These calculated values have been blurred a little, so none is exact

crystal; space group; case; functional; remark; ε(-1/0) − Ev [eV]
diamond cubic Si; Fd-3m; B on Si's site next to Pt on Si's site; approximate HSE06; -; 0.89
wurtzite GaN; -; complex formed by sulfur incorporated on the nitrogen sublattice and a gallium vacancy; approximate HSE06; S_N–v_Ga can rearrange into a lower defect; 1.58